SrZnAsF in Fdd2
functional: ML-r²SCAN
average linear thermal expansivity at room temperature: 15.6 10⁻⁶/K

Cr3Ni4SO16 in P21/m
functional: ML-r2SCAN+U
hole effective mass: 5.1 m0

CNAS (Ca3Al3NbSi2O14), O vacancy defect, in the growth that favours it most
functional: ML-r2SCAN with HSE06 band edges
remark: further charges may be stable
defect formation enthalpy with the Fermi energy at midgap: -0.16 eV

TiGa12 in Im-3, Ga and Ti on each other's sites, charge: 0
functional: ML-r²SCAN
formation energy of a close antisite pair: 1.51 eV

K2AsTe3 in P21/c, (10-1) surface
functional: ML-r2SCAN+rVV10
specific surface energy: 0.23 J/m²

TiS2/ML SnS2 contact
functional: ML-r2SCAN+rVV10 with HSE06 band edges
remark: this method failed a lab check
electron Schottky barrier: 0.89 eV

W55Pt31Si14 glass
functional: ML-r²SCAN
remark: a learned potential made the glass
formation energy per atom: 0.02 eV per atom

GeSi2S6 in C2/c
functional: ML-r²SCAN
static dielectric constant κ: 7.9

crystalline V3GaC4 gate electrode on Al2O3
functional: ML-r²SCAN
remark: a learned potential made the glass
ideal work of separation with unrelaxed surfaces: 0.87 J/m²

TaAl3/AlGaAs2(001) interface
functional: ML-r²SCAN
interface energy E_int: 1.17 J/m²

amorphous Mo52Si31Zr17 oxide
functional: ML-r2SCAN+rVV10
remark: a learned potential made the glass
elastic modulus (E): 51.0 GPa

BaCdSe2 in Pnma
functional: ML-r2SCAN+rVV10
remark: without LO-TO splitting
maximum zone-center phonon frequency (no LO-TO splitting): 217 cm^-1